compound, symmetry, case, functional, remark, result
Sc5Se2, C2/c, -, ML-r2SCAN+rVV10, -, predicted band gap 0.0 eV
"interface of Al0.625Ga0.375As0.875Sb0.125 with Al0.125Ga0.875As0.875P0.125, (001) orientation, at the in-plane lattice constant of GaSb", -, -, ML-HSE06 + spin-orbit coupling, this method failed a lab check, electron barrier from the first layer into the second -0.4 eV
Pd3GeO8, Immm, Pd_i defect, ML-DD-RSH-CAM, further charges may be stable, transition level above valence band (+1/0) 2.0 eV
"interface of Al0.1875Ga0.8125As0.875P0.125 with In0.0625Al0.8125Ga0.125As0.1875P0.8125, (001) orientation, at the in-plane lattice constant of GaAs", -, -, ML-HSE06 + spin-orbit coupling, this method failed a lab check, hole barrier from the first layer into the second 0.6 eV
Ge5BiSe4, Immm, -, ML-HSE06, -, predicted band gap 0.0 eV
"interface of AlSb0.25P0.75 with Ge0.9375Si0.0625, (110) orientation, at the in-plane lattice constant of Ge", -, -, ML-HSE06 + spin-orbit coupling, this method failed a lab check, electron barrier from the first layer into the second 0.2 eV
Sr3SnSe4, I4/mmm, "(001)-oriented surface, from the bulk band edges", ML-HSE06, -, ionization energy 4.0 eV
Mg8In7AsF40, C2, (010)-oriented surface, ML-r2SCAN, -, surface energy 0.6 J/m2
magnesium sulfite (MgSO3), P-42_1m, "Mg vacancy hopping, ion charge: 2, path: the easiest", ML-r2SCAN on a learned potential's paths, -, migration barrier 1.4 eV
Al4Si3SnP4, Pc, Vac_P defect, ML-HSE06, further charges may be stable, transition level above valence band (0/-1) 1.0 eV
"non-crystalline Se-As-S (25 at.% As and 22 at.% S, balance Se)", -, -, ML-r2SCAN+rVV10, a learned potential made the glass, formation energy 0.0 eV/atom
Pd3B2, C2/m, -, ML-r2SCAN, -, plasma frequency 4.8 eV
Rb3PaNp2Te6, C2/m, -, ML-HSE06, -, predicted band gap 0.1 eV
Ta5NbC6, P3_112, (2-1-14)-oriented surface, ML-RPBE, -, adsorption energy of H by RPBE 0.1 eV
film of hexagonal Co (0001) on rhombohedral BaSnF6 (10-10), -, -, ML-r2SCAN+rVV10 with HSE06 band edges, this method failed a lab check, electron barrier 1.3 eV
"non-crystalline SiScON (23.5 at.% Si, 17 at.% Sc, 34 at.% O and 25.6 at.% N)", -, -, ML-r2SCAN+rVV10, a learned potential made the glass, Young's modulus 139 GPa